Estimated by a model fitted to DFT

* rhombohedral PtCoO₂ (0001) on a tetragonal ditantalum silicide (112) substrate: estimated r2SCAN+rVV10 work of separation 6.65 J/m²
* hexagonal cobalt (0001) on a tantalum nitride (11-20) (P-62m) substrate: estimated r2SCAN+rVV10 work of separation 2.98 J/m²
* I4/m Nb5Se4(110) on R-3m LaCuO2(01-12): estimated r2SCAN+rVV10 (remark: this method failed a lab check: work of separation) work of separation 0.81 J/m²
* hexagonal hafnium diboride (11-20) on a rhombohedral RbLaO₂ (10-14) substrate: estimated r2SCAN+rVV10 (remark: this method failed a lab check: work of separation) work of separation 1.25 J/m²
* cubic LiGa (110) on a tetragonal molybdenum disilicide (101) substrate: estimated r2SCAN+rVV10 work of separation 2.04 J/m²
* tetragonal ruthenium dioxide (110) on a cubic silver molybdate (110) substrate: estimated r2SCAN+rVV10 (remark: this method failed a lab check: work of separation) work of separation 0.96 J/m²
* cubic TmMg (100) on a tetragonal ditungsten boride (101) substrate: estimated r2SCAN+rVV10 work of separation 3.82 J/m²
* cubic PaAs (100) on a cubic zinc gallate (100) substrate: estimated r2SCAN+rVV10 (remark: this method failed a lab check: work of separation) work of separation 3.32 J/m²
* P6/mmm YB2(10-11) on I4/mcm W5Si3(100): estimated r2SCAN+rVV10 work of separation 2.74 J/m²
* tetragonal niobium phosphide (001) on a cubic HfW₂ (100) substrate: estimated r2SCAN+rVV10 work of separation 4.48 J/m²
* cubic praseodymium dihydride (111) on a rhombohedral RbLuSe₂ (0001) substrate: estimated r2SCAN+rVV10 (remark: this method failed a lab check: work of separation) work of separation 0.2 J/m²
* P63/mmc CaIn2P2(0001) on R-3m Ba3P2O8(0001): estimated r2SCAN+rVV10 work of separation 0.28 J/m²
* nickel monoaluminide (110)/hafnium monosilicide (210) (FeB type) interface: estimated r2SCAN+rVV10 (remark: this method has passed no lab check, and failed one on pairs that react) work of separation 2.89 J/m²
* Ca(111) on AlN(10−10) (wurtzite structure): estimated r2SCAN+rVV10 (remark: this method failed its lab check) work of separation 1.76 J/m²
* cubic ruthenium monosilicide (100) on a cubic bismuth germanate (100) substrate: estimated r2SCAN+rVV10 work of separation 1.61 J/m²
* hexagonal neodymium (0001) on a hexagonal lithium peroxide (10-12) substrate: estimated r2SCAN+rVV10 (remark: this method failed a lab check: work of separation) work of separation 5.96 J/m²
* cubic VIr₃ (100) on an orthorhombic BiGaO₃ (001) substrate: estimated r2SCAN+rVV10 (remark: this method failed a lab check: work of separation) work of separation 2.42 J/m²
* cubic copper (110) on a cubic YZn (111) substrate: estimated r2SCAN+rVV10 work of separation 3.05 J/m²
* Fm-3m TiC(100) on Im-3m V(111): estimated r2SCAN+rVV10 work of separation 3.79 J/m²
* Ga(010) on SrF2(110) (fluorite structure): estimated r2SCAN+rVV10 (remark: this method failed a lab check: a work of adhesion's change between two substrates) work of separation 0.42 J/m²
* Pm-3m AuZn(100) on Pm-3n Mo3Ge(100): estimated r2SCAN+rVV10 work of separation 3.48 J/m²
* hexagonal niobium nitride (10-10) on a cubic aluminum antimonide (110) substrate: estimated r2SCAN+rVV10 (remark: this method failed a lab check: work of separation) work of separation 1.35 J/m²
* I4/mmm MoSi2(101) on Fddd TiGe2(010): estimated r2SCAN+rVV10 work of separation 2.61 J/m²
* tetragonal terbium arsenate (100) on a monoclinic vanadium pentoxide (001) substrate: estimated r2SCAN+rVV10 work of separation 0.58 J/m²